Surrogate-model predictions

## bcc Cr(100) on fcc Au(111)
ML-estimated r²SCAN+rVV10 results
work of separation: 3.23 J/m²

## Fm-3m LaSb(100) on Fm-3m Rh(111)
ML-estimated r²SCAN+rVV10 results
work of separation: 2.68 J/m²

## cubic Nb<sub>3</sub>Pt(100) on rhombohedral SrSn<sub>2</sub>As<sub>2</sub>(0001)
ML-estimated r²SCAN+rVV10 results
work of separation: 2.17 J/m²

## La(111)/MoO<sub>2</sub>(010) (tugarinovite type)
ML-estimated r²SCAN+rVV10 results
remark: this method has passed no lab check, and failed one on pairs that react
work of separation: 3.21 J/m²

## TiSi<sub>2</sub>(111) [Fddd] on tetragonal TaAs(103)
ML-estimated r²SCAN+rVV10 results
work of separation: 1.69 J/m²

## rock-salt PaN(111) on fcc Ag(111)
ML-estimated r²SCAN+rVV10 results
work of separation: 2.67 J/m²

## loellingite FeAs<sub>2</sub>(010) on chalcopyrite MgGeP<sub>2</sub>(100)
ML-estimated r²SCAN+rVV10 results
work of separation: 1.2 J/m²

## monoclinic NbSb<sub>2</sub>(001) on pyrochlore Ca<sub>2</sub>Nb<sub>2</sub>O<sub>7</sub>(110)
ML-estimated r²SCAN+rVV10 results
remark: this method failed a lab check: work of separation
work of separation: 1.26 J/m²

## A15 Cr<sub>3</sub>Si(110) on WC-type MoP(10-10)
ML-estimated r²SCAN+rVV10 results
work of separation: 4.34 J/m²

## fcc Au(111) on tetragonal Si<sub>3</sub>Ge(112) [diamond structure (110)]
ML-estimated r²SCAN+rVV10 results
remark: this method failed a lab check: work of separation
work of separation: 2.34 J/m²

## hexagonal ZrNi<sub>3</sub>(10-10) on cubic ZnS(100)
ML-estimated r²SCAN+rVV10 results
remark: this method failed a lab check: work of separation
work of separation: 2.2 J/m²

## tetragonal Hf<sub>3</sub>Te<sub>2</sub>(001) on B20 PdGa(100)
ML-estimated r²SCAN+rVV10 results
work of separation: 0.73 J/m²

## Fd-3m LaRu2(100) on Pnma NaMgF3(010)
ML-estimated r²SCAN+rVV10 results
remark: this method failed a lab check: work of separation
work of separation: 0.88 J/m²

## Ca(111)/MoC(10−11) (tungsten carbide type)
ML-estimated r²SCAN+rVV10 results
remark: this method has passed no lab check, and failed one on pairs that react
work of separation: 2.35 J/m²

## fcc Pd(110) on cubic RbAu(110)
ML-estimated r²SCAN+rVV10 results
remark: this method failed a lab check: work of separation
work of separation: 1.8 J/m²

## β′-NbRu(110) on rock-salt NdTe(100)
ML-estimated r²SCAN+rVV10 results
work of separation: 2.31 J/m²